Rough figures, taken from calculations and perturbed at random

HfO2 (space group P21/c), -6 state of Mg_Hf bound to a nearest-neighbour Hf vacancy, monoclinic; approximate r2SCAN (remark: The guest and the vacancy have formal charges of one sign, so they may repel, and be kept together only by the definition); energy barrier for diffusion (excluding formation) (along [0 0 1]): 2.08 eV
YOF (space group R-3m), In migration by the interstitial mechanism, rhombohedral, charge +3; approximate HSE06 (remark: r2SCAN's barrier changed by +0.36 eV from the smaller supercell to the larger, so it may not be converged in the cell's size; In r2SCAN the search met a form with two or more host atoms on other elements' sites, 3.2 eV under the path's top; The lowest form's or the saddle's largest moves, in the smaller cell and then in HSE06, add up to over 0.8 Å, so HSE06's value is less sure); migration barrier (within the (0 0 1) plane): 3.21 eV
cubic BN, substitutional Be on the B site and the V_B defect on neighbouring sites; approximate HSE06 (remark: Be_B–v_B can rearrange into a lower defect); E_B (neutral): 1.38 eV
zinc-blende CdTe (space group F-43m), Ga on Cd's site next to In on Cd's site; approximate HSE06; binding energy (positive if they attract) (Ga_Cd(+1) + In_Cd(+1) + 2 e⁻ → Ga_Cd–In_Cd(0)): 0.3 eV